Rough figures, taken from calculations and perturbed at random.

Here the CBO (PtSTe − MoTe2) for PtSTe on MoTe2 is given by approximate r²SCAN+rVV10 with HSE06 band edges as about 0.25 eV.
Next is Se in place of Ge or Si at the interface of Si0.5Ge0.5 on Si(001) (1.69×10¹⁴ per cm²) (remark: the alloy is an ordered stand-in), where approximate DFT-r2SCAN puts the energy difference ΔE for Ge-site substitution in the first Si0.5Ge0.5 atomic layer, measured from the main interface site at 0.1 eV.
For Pm-3m LaAlO3 (110)/P-4m2 InGaSb2 (100) [zincblende (110)], the ideal work of separation (W_sep) at the approximate r²SCAN+rVV10 level of theory is about 1.02 J/m2.
The metastable (-1/0) CTL below the CBM for Al_Zr-C_O in ordered Hf0.5Zr0.5O2 (Pc, #7, an ordered alloy), according to approximate DFT-HSE06, is about 1.7 eV.
What does approximate DFT-HSE06 give for the barrier to long-range migration in three dimensions of migration of the Zr interstitial in rhombohedral AlLaO3 (R-3c, #167, doubly positive, unpaired electrons: 2) (remark: In HSE06 the form with 0 unpaired electrons is 0.20 eV lower, and its own barrier is 2.22 eV)? about 1.57 eV.
In the case of Ge_Ga-V_Ga in β-Ga2O3 (C2/m, #12) (remark: v_Ga can rearrange into a lower defect), the binding energy (neutral pair from neutral constituents, energy cost of separating the pair) from approximate DFT-HSE06 is 3.8 eV.
In this work, the E_seg (relative to bulk GaAs) for Sb in place of As or P at the interface of In0.5Ga0.5P on GaAs(001) (0.78×10¹⁴ per cm²) at the approximate DFT-r2SCAN level is 0.05 eV.
With approximate DFT-HSE06, the segregation energy from bulk Ge for Al substituting for Ge or Si at the Ge/Si(001) heterointerface (1.69×10¹⁴ per cm²) is 0.11 eV.
If approximate DFT-r2SCAN is used for Sn in place of Ge or Si at the interface of Ge on Si(111) (1.95×10¹⁴ per cm²), the resulting segregation energy from bulk Si is -0.1 eV.
The approximate DFT-HSE06 prediction for the binding energy (n-type limit, EF = Ec, energy cost of separating the pair) of Sc on Hf's site next to Si on Hf's site in HfO2 (Pca21) is 0.24 eV.
Approximate HSE06 + spin-orbit coupling puts the CBO (In0.625Al0.375As0.8125P0.1875 − In0.5Al0.5As) for the Al0.5In0.5As–In0.625Al0.375As0.8125P0.1875 heterointerface (substrate: InP(001)) at about -0.30 eV.
What does approximate r²SCAN+rVV10 with HSE06 band edges give for the VBO (BiClTe − Mg(OH)2) of Mg(OH)2 on BiClTe (remark: this method failed a lab check: barrier for holes)? about -0.6 eV.
The entry for Al_Zr-Ga_Hf in ordered Hf0.5Zr0.5O2 (Pc, #7, an ordered alloy) (remark: some electrons of Al_Zr–Ga_Hf(-4) may be the host's own; the host may rearrange around Al_Zr–Ga_Hf(-4)) records the approximate DFT-r2SCAN (-4/-2) CTL above the VBM as 4.78 eV.
The site-energy difference ΔE (In0.5Al0.5As interior − InP interior) obtained with approximate DFT-HSE06 for Ge_Al or Ge_In at the In0.5Al0.5As/InP(001) interface (1.43×10¹⁴ per cm²) is about -0.12 eV.
Note on V_Sc-H_i in cubic Sc2O3 (remark: the host may rearrange around v_Sc–H_i(+2); the host may rearrange around v_Sc–H_i(+1)): (+1/+2) CTL above the VBM with approximate DFT-r2SCAN is about 0.30 eV.
Going by approximate r²SCAN+rVV10 with HSE06 band edges, the CBO (BN − YCuS2) for Pnma YCuS2 (100) covered by P6_3/mmc BN (0001) should be about 2.19 eV.
According to approximate DFT-HSE06, the metastable (+1/+2) CTL below the CBM for N_O-H_i in hafnium oxide (HfO2) (Pca2_1, #29) equals about 3.6 eV.
Approximate DFT-r2SCAN energy with respect to the main interfacial site when replacing Ge in the germanium interior for the GaAs/Ge(001) heterojunction with Be replacing an interfacial Ge atom (1.55×10¹⁴ per cm²): 0.6 eV.
